Surrogate-model predictions for real and hypothetical materials

Task: estimate the ML-r2SCAN+rVV10 result for Al–Ca–B–O glass (33.9 at.% Al, 4.1 at.% Ca, 2.9 at.% B and 59.2 at.% O) (remark: a learned potential made the glass).
Answer: Young's modulus 134 GPa